Compound	Space group	Method	Estimated band gap [eV]
As₂K₃O₈Yb	C2/m, no. 12	ML-HSE06 hybrid DFT	4.74
Br₈GeSc₂	C2/m, no. 12	ML-HSE06 hybrid DFT	3.09